non-crystalline Si0.67Y0.23Al0.1ON0.56 / ML-DFT (r2SCAN) (remark: a learned potential made the glass) / predicted gap with tail states: 3.58 eV
non-crystalline Se48Ge22Si17S13 / ML-r2SCAN+D3 (remark: a learned potential made the glass) / predicted gap without tail states: 1.98 eV
non-crystalline SiO2-Y2O3-HfO2 (molar ratio 55.6:18.3:26) / ML-DFT (r2SCAN) (remark: a learned potential made the glass) / predicted gap with tail states: 4.53 eV
non-crystalline Si0.77Al0.23O1.69N0.13 / ML-hybrid DFT (HSE06) (remark: a learned potential made the glass) / predicted gap with tail states: 5.37 eV
amorphous Al46Si43V11 oxide / ML-DFT (r2SCAN) (remark: a learned potential made the glass) / predicted gap with tail states: 3.04 eV
amorphous Y40Al40Si20 oxynitride with 6% N / ML-hybrid DFT (HSE06) (remark: a learned potential made the glass) / predicted gap with tail states: 4.84 eV
non-crystalline SiO2-Ta2O5-Al2O3 (molar ratio 74.2:20.1:5.7) / ML-hybrid DFT (HSE06) (remark: a learned potential made the glass) / predicted gap with tail states: 5.03 eV
non-crystalline Se45Hg32Sb19Te4 / ML-r2SCAN+D3 (remark: a learned potential made the glass) / predicted gap without tail states: 1.39 eV
amorphous Sb7As5Se65S23 / ML-r2SCAN+D3 (remark: a learned potential made the glass) / predicted gap without tail states: 1.56 eV
amorphous Si55Al28Ta10Y7 oxynitride with 6% N / ML-hybrid DFT (HSE06) (remark: a learned potential made the glass) / predicted gap with tail states: 4.76 eV
amorphous Ge36Sb27S33Se4 / ML-hybrid DFT (HSE06) (remark: a learned potential made the glass) / predicted gap without tail states: 1.56 eV
non-crystalline Sb42Ge34Si24 / ML-hybrid DFT (HSE06) (remark: a learned potential made the glass) / predicted gap without tail states: 1.42 eV
non-crystalline TiO2-Sc2O3-SiO2 (molar ratio 61.2:25:13.7) / ML-hybrid DFT (HSE06) (remark: a learned potential made the glass) / predicted gap with tail states: 4.25 eV
non-crystalline Te37Si33Ga23As7 / ML-r2SCAN+D3 (remark: a learned potential made the glass) / predicted gap without tail states: 1.36 eV
amorphous Si82La18 oxynitride with 28% N / ML-DFT (r2SCAN) (remark: a learned potential made the glass) / predicted gap with tail states: 3.42 eV
non-crystalline SiO2-Al2O3-Y2O3 (molar ratio 74.2:22.6:3.1) / ML-DFT (r2SCAN) (remark: a learned potential made the glass) / predicted gap with tail states: 4.65 eV